Machine-learning estimates, not calculations

| Crystal | Theory | Remark | Work of separation [J/m²] |
|---|---|---|---|
| Co$_{2}$Si (100)/BaSrTi$_{2}$O$_{6}$ (100) [perovskite (110)] | ML-predicted r²SCAN+rVV10 | this method failed a lab check: work of separation | 1.5 |
| Sc (0001) deposited on TaC (001) | ML-predicted r²SCAN+rVV10 | this method has passed no lab check, and failed one on pairs that react | 3.1 |
| C2/m Ni3Sn4(001) on R-3m PdCoO2(01-15) | ML-predicted r²SCAN+rVV10 | - | 2.4 |
| Ir$_{2}$P (111)/InSe (0001) [P6$_{3}$/mmc] | ML-predicted r²SCAN+rVV10 | this method failed a lab check: work of separation | 1.3 |
| TiAl (001)/Cu (110) | ML-predicted r²SCAN+rVV10 | - | 4.1 |
| Fm-3m Au(100) on P63/mmc Co(10-10) | ML-predicted r²SCAN+rVV10 | - | 3 |
| CaGeN$_{2}$ (100)/TiO$_{2}$ (101) [I4$_{1}$/amd] | ML-predicted r²SCAN+rVV10 | - | 1.7 |
| W(110) on CaCO3(10−14) (calcite structure) | ML-predicted r²SCAN+rVV10 | this method failed a lab check: a work of adhesion's change between two substrates | 0.9 |
| Au (111) deposited on MoO$_{2}$ (−101) | ML-predicted r²SCAN+rVV10 | this method has passed no lab check, and failed one on pairs that react | 0.6 |
| W(110) on C(0001) (graphite structure) | ML-predicted r²SCAN+rVV10 | this method failed its lab check | 0.7 |
| La (001) deposited on KCl (110) | ML-predicted r²SCAN+rVV10 | this method failed a lab check: a work of adhesion's change between two substrates | 0.6 |
| Ti$_{3}$AlC (100)/AlAs (110) | ML-predicted r²SCAN+rVV10 | this method failed a lab check: work of separation | 1.8 |